Provenance: each value below was estimated by a machine-learned model emulating the named method, and none was calculated or measured. Some random noise has been added.

In ML-estimated r2SCAN, the dopant segregation energy associated with the Sn_Si substitutional defect sitting between the Ti film and the Si(001) surface (remark: an idealized interface) is -0.15 eV.
At the ML-estimated r2SCAN level, the segregation energy per dopant atom for an extra Zn atom between lattice sites at an interface site in the a-In0.9P0.1O1.6/Si(001) stack (remark: an idealized interface; a learned potential made the glass) is -1.6 eV.
The ML-estimated r2SCAN value of the solute segregation energy (energy with the dopant at its preferred interface site less that with it in the semiconductor) for a single Ti interstitial at the boundary between Ge(001) and a film of La (fcc) (remark: an idealized interface) is about -3.04 eV.
Method: ML-estimated r2SCAN; property: segregation energy per atom (most stable interface position minus a position inside the semiconductor); structure: the Cl_i defect at the interface of Si(001) with an overlayer of Co (remark: an idealized interface); value: -3.4 eV.
Here the dopant segregation energy (positive if the dopant prefers the semiconductor interior to every interface site) for an interface between Ti and Si(001) containing a single F interstitial (remark: an idealized interface) is given by ML-estimated r2SCAN as -2.3 eV.
For an extra Cl atom between lattice sites at the Si(110) face beneath a layer of V3Ge (remark: an idealized interface), the ML-estimated r2SCAN solute segregation energy (energy with the dopant at its preferred interface site less that with it in the semiconductor) is about -3.3 eV.
The value we adopt for the ML-estimated r2SCAN best-site segregation energy (interface minus semiconductor interior) of an interface between Zr5Ge3 and Si(111) containing the Na_i defect (remark: an idealized interface) is -1.59 eV.
For substitutional Zn on the Si site at the plane of contact between Zn (hcp) and Si(110) (remark: an idealized interface), the ML-estimated r2SCAN solute segregation energy (energy with the dopant at its preferred interface site less that with it in the semiconductor) is -1.2 eV.
Note on an interface between W (bcc) and Si(110) containing Ti at an interstitial site (remark: an idealized interface): segregation energy (energy change on moving the dopant from inside the semiconductor to its most stable interface site) with ML-estimated r2SCAN is -1.9 eV.
The ML-estimated r2SCAN value of the bulk-to-interface transfer energy (dopant energy at the best interface site minus that in the semiconductor) for substitutional S on the Si site at the junction of TaC and SiGe(110) (remark: an idealized interface) is -3.0 eV.
Result for Ti at an interstitial site in the interfacial region of K/Si(111) (remark: an idealized interface), ML-estimated r2SCAN level, segregation energy (minimum dopant energy over interface sites minus its energy within the semiconductor): -1.4 eV.
The segregation energy (best interface site versus semiconductor bulk, negative values favour pile-up) for a single B interstitial at the HfRh/Si(001) interface (remark: an idealized interface), according to ML-estimated r2SCAN, is -3.3 eV.
If you need the interfacial segregation energy (energy at the preferred interface site, taking the semiconductor interior as zero) for a single Cr interstitial at the buried interface of Ag3Sn (relaxed from COD 9011118)-covered Ge(001) (remark: an idealized interface), ML-estimated r2SCAN gives -0.71 eV.
